# Properties predicted by machine learning for known or invented materials (not simulated directly)

ML-DFT (r2SCAN) run on SrLi2V4O12 in P4/nbm, neutral Sr vacancy, Sr-rich finished: energy of formation = 11.83 eV